None of the values below was calculated or measured; each is a machine-learned estimate of what the named method would yield. Some random noise has been added.

Within estimated HSE06, the binding energy (isolated defects minus complex) for neutral defects for a defect pair of a La atom occupying a Zn lattice site and an Al interstitial defect in monoclinic IGZO (P2/m, an ordered alloy) comes to -0.3 eV.
With the estimated HSE06 functional, the binding energy (positive if they attract) (between neutral defects) for Sn replacing Si neighboring Na at an interstitial site in beta-Si$_{3}$N$_{4}$ works out to 0.8 eV.
Q: What is the estimated HSE06 complex binding energy (neutral defects, positive if bound) for a substitutional Cl impurity at the O site paired with a substitutional Sr impurity at the Si site in tetragonal ZrSiO4 (I41/amd, tetragonal)? A: about 6.5 eV.
If you need the pair binding energy (positive means attraction) for neutral pair from neutral constituents for interstitial Al next to interstitial Pt in MgO (Fm-3m), estimated HSE06 gives 3.6 eV.
Our estimated HSE06 estimate of the association energy (neutral pair from neutral constituents, energy released on pairing) for the (Y_Ga + Co_Ga) complex in zinc blende GaP (F4̄3m, cubic) is 0.29 eV.
Turning to the B–Cr complex (Bᵢ–Crᵢ) in AlN (aluminum nitride), the estimated HSE06 complex binding energy (positive means attraction) for neutral defects amounts to 1.1 eV.
Density functional theory with estimated HSE06 puts the binding energy (neutral pair from neutral constituents, energy cost of separating the pair) for a lithium interstitial neighboring a boron-for-gallium substitution in zinc-blende gallium(III) arsenide at 0.54 eV.
The table lists the estimated HSE06 binding energy (positive if they attract) (between neutral defects) for a ruthenium interstitial paired with an iron interstitial (Ru_i–Fe_i) in cubic yttrium oxide as 1.0 eV.
Note on the Si_O-Ga_Zn complex in wurtzite ZnO: binding energy Eb for neutral defects (energy released on pairing) with estimated HSE06 is about 1.08 eV.
